Neural-network predictions for possibly hypothetical materials (not calculations)

compound  space group  case  method  remark  result
ML WS₂/VS₂ interface  -  -  ML-r2SCAN+rVV10 with HSE06 band edges  this method failed a lab check  n-type Schottky barrier 1.66 eV
Mg₂Ga₂O₅  #46  Mg–Ga exchange defect, charge: 0  ML-r2SCAN  -  ΔE for site exchange of a nearby atom pair 0.52 eV
amorphous P71Al29 oxynitride with 49% N  -  -  ML-r2SCAN+rVV10  a learned potential made the glass  Young modulus 140 GPa
Ga4CuGe3IrS12  I4/mmm  -  ML-r2SCAN  -  shear modulus 33.5 GPa
Sr3Lu2ZnSeO10  Cc  -  ML-PBE0  -  high-frequency dielectric constant 3.67
NiGe on 4H-SiC(0001)  -  -  ML-r2SCAN  -  specific interface energy γi 1.70 J/m^2
CaPdAg  #62  Pd–Ag exchange defect, charge: 0  ML-r2SCAN  -  ΔE for site exchange of a nearby atom pair 0.35 eV
BeSeAsFe  #9  -  ML-r2SCAN+rVV10  -  K0 78 GPa